Surrogate-model predictions

Within ML-r2SCAN+rVV10, the NaTl-type LiGa(100)/bcc cesium(110) interface is found to have an ideal work of separation (W<sub>sep</sub>) of 0.6 J/m^2.
Within ML-r2SCAN+rVV10, the L21 Co<sub>2</sub>FeAl(111)/B2 YAg(110) interface is found to have an ideal work of separation (W<sub>sep</sub>) of 3.53 J/m^2.
a palladium(111) coating on VSi-terminated trivanadium silicide (001) was studied in ML-r2SCAN+rVV10 (remark: this method has passed no lab check, and failed one on pairs that react), where its separation work equals 4.95 J/m^2.
the L10 platinum manganese (001)/fcc aluminum(100) interface was studied in ML-r2SCAN+rVV10, where its ideal work of separation (W<sub>sep</sub>) equals 5.04 J/m^2.